Calculated results with some random noise added

approximate r²SCAN gives interstitial B diffusion in ordered zinc-blende SiGe (#216) (singly positive) a migration barrier for 3D diffusion of 0.93 eV.
approximate r²SCAN gives interstitial B diffusion in zinc-blende indium phosphide (#216) (singly positive) a migration barrier for 3D diffusion of 0.75 eV.